## Zr5Ga4S (I4/mmm, tetragonal)
ML-r2SCAN meta-GGA results
reflectance (450 nm): 46.0 %

## AuYAg4 (Cmmm, orthorhombic)
ML-r2SCAN meta-GGA results
reflectance (450 nm): 50.7 %

## Mg2Sn9Cu (P4/mmm, tetragonal)
ML-r2SCAN meta-GGA results
reflectance (450 nm): 83.4 %

## TcHg8As7P8 (P1)
ML-r2SCAN+rVV10 results
reflectance (450 nm): 45.3 %

## LaCuAl3 (I-4m2, tetragonal)
ML-r2SCAN meta-GGA results
reflectance (450 nm): 56.6 %

## Ti2Zn2Ir7 (C2/m)
ML-r2SCAN meta-GGA results
reflectance (450 nm): 60.7 %

## ZrTi2Co (P4/mmm, tetragonal)
ML-r2SCAN meta-GGA results
reflectance (450 nm): 53.8 %

## TaV (P63/mmc, hexagonal)
ML-r2SCAN meta-GGA results
reflectance (450 nm): 60.5 %